HfZr2N4 [Cmcm] by ML-r2SCAN => hole polaron binding energy 65 meV